Surrogate-model predictions

At the ML-predicted HSE06 level, the Cu-on-Hf substitution directly beside La at a site normally held by Hf in HfO2 in Pca21 shows a binding energy (positive if they attract) (Cu_Hf(0) + La_Hf(-1) → Cu_Hf–La_Hf(-1)) of 1.1 eV.